A fitted model's guesses for real and hypothetical materials (not simulated directly)

1. Rb2HgV4O12 (P4/nbm): ML-r2SCAN meta-GGA vibrational Helmholtz energy A_vib at 298 K 24 meV per atom
2. ReRuAl (P4mm): ML-r2SCAN meta-GGA vibrational Helmholtz energy A_vib at 298 K 3 meV per atom